A fitted model's guesses for real and hypothetical materials (not first-principles results).

We ran ML-r²SCAN+rVV10 with HSE06 band edges on Im-3m Nb(100) on Fm-3m LiBr(110), fit 2 (remark: this method failed a lab check) and found that its Schottky barrier to the conduction band is 1.88 eV.
We ran ML-r²SCAN+rVV10 with HSE06 band edges on hexagonal C(0001)/orthorhombic antiperovskite Sr3SiO(100) (remark: this method failed a lab check) and found that its Schottky barrier to the conduction band is 0.83 eV.
We ran ML-r²SCAN+rVV10 with HSE06 band edges on P6/mmm SrAg5(0001) on F-43m CuBr(110) (remark: this method failed a lab check) and found that its Schottky barrier to the conduction band is 0.96 eV.
When Fm-3m ScSb(100) on F-43m CdSe(100) is calculated with ML-r²SCAN+rVV10 with HSE06 band edges (remark: this method failed a lab check), the Schottky barrier to the conduction band is 0.22 eV.
When tetragonal W5Si3(110)/cubic LuNiSb(110) is calculated with ML-r²SCAN+rVV10 with HSE06 band edges (remark: this method failed a lab check), the Schottky barrier to the conduction band is 0.19 eV.
We ran ML-r²SCAN+rVV10 with HSE06 band edges on fcc Co(111)/columbite CaNb2O6(110) (remark: this method failed a lab check) and found that its Schottky barrier to the conduction band is 1.39 eV.
When fcc Ag(100)/tetragonal CuGaSe2(103) is calculated with ML-r²SCAN+rVV10 with HSE06 band edges (remark: this method failed a lab check), the Schottky barrier to the conduction band is 0.67 eV.
We ran ML-r²SCAN+rVV10 with HSE06 band edges on tetragonal YSi2(001)/rhombohedral CaPdF6(01-12) (remark: this method failed a lab check) and found that its Schottky barrier to the conduction band is 1.04 eV.
We ran ML-r²SCAN+rVV10 with HSE06 band edges on Pm-3n Nb3Au(100) on P63/mmc CuScO2(11-22) (remark: this method failed a lab check) and found that its Schottky barrier to the conduction band is 1.51 eV.
When L21 Co2FeAl(110)/tetragonal LaCuOS(001) is calculated with ML-r²SCAN+rVV10 with HSE06 band edges (remark: this method failed a lab check), the Schottky barrier to the conduction band is 1.92 eV.
We ran ML-r²SCAN+rVV10 with HSE06 band edges on Fm-3m Al(110) on I-42d AgGaTe2(110) (remark: this method failed a lab check) and found that its Schottky barrier to the conduction band is 0.48 eV.
We ran ML-r²SCAN+rVV10 with HSE06 band edges on cubic SrTl(100)/rhombohedral CuAlO2(01-12) (remark: this method failed a lab check) and found that its Schottky barrier to the conduction band is 1.08 eV.
We ran ML-r²SCAN+rVV10 with HSE06 band edges on tetragonal ZrAl3(001)/monoclinic NdS2(010), fit 3 (remark: this method failed a lab check; 4f levels left out) and found that its Schottky barrier to the conduction band is -0.24 eV.
We ran ML-r²SCAN+rVV10 with HSE06 band edges on hexagonal Ti2AlC(0001)/hexagonal K3Bi(0001) (remark: this method failed a lab check) and found that its Schottky barrier to the conduction band is -0.25 eV.
When tetragonal VNi3(001)/tetragonal Ba4Sb2O(101) is calculated with ML-r²SCAN+rVV10 with HSE06 band edges (remark: this method failed a lab check), the Schottky barrier to the conduction band is -0.04 eV.
When tetragonal MoSi2(001)/rhombohedral NaHoS2(10-14) is calculated with ML-r²SCAN+rVV10 with HSE06 band edges (remark: this method failed a lab check; 4f levels left out), the Schottky barrier to the conduction band is 1.02 eV.